Estimates, from a fitted model

For each compound: ML-estimated polycrystalline bulk modulus [GPa]; ML-estimated formation enthalpy [eV atom⁻¹]
Rh4C5: 231, 0.15
W2PbO7: 76, -1.99
HfTeBr6Cl4: 9.4, -1.02
Ba2MgSeO6: 126, -2.45
Hg3Br1.95I0.05O8: 35.7, -0.29
Tm1.97Bi0.03Ir2O7: 204, -2.33
RbNiH3: 28.1, -0.19
Cd2AgPd: 102, -0.30
Co0.46Pt0.54 (P6_3/mmc): 229, -0.11
Mn3Ge2: 90, -0.19
LaMn0.81Ga0.19O3: 148, -2.98
Nb2MnB2Rh5: 255, -0.55
LiCaMg2F7: 79, -3.85
La2Ir2O7: 179, -2.30
MgCl2O6: 21.3, -0.68
CaCo2Pd9: 162, -0.21